Task: estimate the ML-DFT-r2SCAN result for BaBiO(PO4) (space group P-3m1).
Answer: ε_inf 3.48

Task: estimate the ML-DFT-HSE06 result for FeMoF6 (space group No. 74).
Answer: ε_inf 2.63